Surrogate-model predictions for possibly hypothetical materials (not simulated directly):

Compound & Space group & System & Method & Surface energy γ [J m⁻²] \\
\hline
HfPd5Bi2 & I4/mmm & (111) surface & ML-r²SCAN & 0.82 \\